Within ML-DFT-r2SCAN, W3Pd4Mo6Al5Zr2 (Pmmn) is found to have a plasma frequency of 2.6 eV.
Within ML-DFT-r2SCAN, PdAuIn4C2 (P-3m1) is found to have a plasma frequency of 5.2 eV.
Rh7Pt7NiCo (C2) was studied in ML-DFT-r2SCAN, where its plasma frequency equals 4.3 eV.
Ti5Au3Zn3 (Cm) was studied in ML-DFT-r2SCAN, where its plasma frequency equals 2.3 eV.
La9Y2Mg12Bi (Cmmm) was studied in ML-DFT-r2SCAN, where its plasma frequency equals 2.0 eV.
Within ML-DFT-r2SCAN, CoNiS4 (P21/c) is found to have a plasma frequency of 2.0 eV.
Within ML-DFT-r2SCAN, Hf4Sc6Cr5Pd5 (R3m) is found to have a plasma frequency of 1.8 eV.
Lu2Tc3Ge (P63/mmc) was studied in ML-DFT-r2SCAN, where its plasma frequency equals 3.7 eV.
AlGeON (P4/mmm) was studied in ML-DFT-r2SCAN, where its plasma frequency equals 5.0 eV.
Within ML-DFT-r2SCAN, Zn5Mg7Sr (Imm2) is found to have a plasma frequency of 5.0 eV.
Within ML-DFT-r2SCAN, LaCu4Al (Cmmm) is found to have a plasma frequency of 5.1 eV.
Within ML-DFT-r2SCAN, InCuRhMg (F-43m) is found to have a plasma frequency of 7.2 eV.
Within ML-DFT-r2SCAN, Bi24Te5P4Se15 (R3m) is found to have a plasma frequency of 0.8 eV.
Within ML-DFT-r2SCAN, Ni2Ru2Ba (Fddd) is found to have a plasma frequency of 2.6 eV.
Within ML-DFT-r2SCAN, K6Al10Ga2Fe (P63/mmc) is found to have a plasma frequency of 1.8 eV.
Within ML-DFT-r2SCAN, Mn6C2N (P-31m) is found to have a plasma frequency of 2.9 eV.
Within ML-DFT-r2SCAN, Zn4Au3Ir (P4/mmm) is found to have a plasma frequency of 6.8 eV.
NaZrNbPt (F-43m) was studied in ML-DFT-r2SCAN, where its plasma frequency equals 3.2 eV.
In3Zn2Sr3 (Cmcm) was studied in ML-DFT-r2SCAN, where its plasma frequency equals 3.0 eV.
Within ML-DFT-r2SCAN, Au3Zn4ScY2La2 (Pm) is found to have a plasma frequency of 3.1 eV.
GaCr8Zn18Mn6Sc3 (Cmmm) was studied in ML-r2SCAN+rVV10, where its plasma frequency equals 2.1 eV.
Within ML-DFT-r2SCAN, La2YRh4C3 (P-4m2) is found to have a plasma frequency of 3.1 eV.
Ho6Sc9Pd4Se8S12 (C2/m) was studied in ML-r2SCAN, from the Fermi surface, where its mean plasma frequency equals 1.5 eV.
Within ML-DFT-r2SCAN, Rh2Sn2Ge (P4/mbm) is found to have a plasma frequency of 4.3 eV.
Ti3Ru4Ge (Pmn21) was studied in ML-DFT-r2SCAN, where its plasma frequency equals 1.5 eV.
Within ML-DFT-r2SCAN, Ga4Au4Ca3 (Immm) is found to have a plasma frequency of 4.7 eV.
Tb2HfZnNiRh (R3m) was studied in ML-DFT-r2SCAN, where its plasma frequency equals 3.3 eV.
Within ML-DFT-r2SCAN, Ag6Zr5Sc5 (Amm2) is found to have a plasma frequency of 2.0 eV.
BiCrSe (Pmn21) was studied in ML-DFT-r2SCAN, where its plasma frequency equals 2.8 eV.
La9Ga2Sb12Pd6Rh4 (R-3m) was studied in ML-DFT-r2SCAN, where its plasma frequency equals 2.3 eV.
Co2TaB2 (C2/m) was studied in ML-DFT-r2SCAN, where its plasma frequency equals 3.3 eV.
Sr2In2BiAs2 (R3m) was studied in ML-r2SCAN+rVV10, where its plasma frequency equals 2.8 eV.